Rough figures, taken from calculations and perturbed at random

We ran approximate HSE06 on the (Ti_{Hf} + Lu_{Hf}) complex in monoclinic hafnia in P2_1/c and found that its transition level below conduction band (0/-1) is 5.66 eV.
We ran approximate HSE06 on the Al_{In} defect in c-indium(III) oxide and found that its transition level above valence band (+1/0) is 0.22 eV.
We ran approximate HSE06 on C on N's site next to a vacancy of Al in wurtzite AlN in P63mc (remark: C_N–v_Al(+5) can rearrange into a lower defect; C_N–v_Al(+5) may not be converged; C_N–v_Al can rearrange into a lower defect; C_N(+4) may not be converged; v_Al can rearrange into a lower defect) and found that its binding energy (positive if they attract) (C_N(+4) + v_Al(+1) → C_N–v_Al(+5)) is 6.89 eV.
We ran approximate HSE06 on the (F_{i} + P_{Si}) complex in α-quartz silicon dioxide (remark: P_Si–F_i(0) is lower with its parts further apart; the host may rearrange around P_Si–F_i(-2)) and found that its transition level above valence band (0/-2) is 6.52 eV.
We ran approximate HSE06 on Hf on Ga's site next to a vacancy of O in beta-Ga2O3 in C2/m (remark: Hf_Ga–v_O(+3) has rearranged away from the named sites) and found that its transition level above valence band (+3/+1) is 2.9 eV.
We ran approximate HSE06 on Si on Al's site next to a vacancy of Al in α-Al2O3 in R-3c (remark: Si_Al–v_Al(+2) can rearrange into a lower defect; the host may rearrange around Si_Al–v_Al(+2); Si_Al–v_Al can rearrange into a lower defect) and found that its transition level above valence band (+2/+1) is 0.27 eV.